formula, symmetry, case, theory, remark, result
Ba2Na2NiO2S2, I4/mmm, "Na migration by the interstitial mechanism, charge: 1, path: the easiest", ML-r2SCAN on a learned potential's paths, -, barrier height for migration 0.23 eV
ordered CuInSe1.5S0.5, "C2, No. 5", "Br(Se), at the chemical potential limit most favorable to the defect", ML-r2SCAN with HSE06 band edges, further charges may be stable, formation energy for EF in the middle of the band gap 0.39 eV
CaSc2Si2O8, "P1, No. 1", "Sc(Si), at the chemical potential limit most favorable to the defect", ML-r2SCAN with HSE06 band edges, further charges may be stable, formation energy for EF in the middle of the band gap 1.30 eV
Sr3(PO4)2, P21/c, (001) surface, ML-r2SCAN, -, ionization potential (IP) 5.02 eV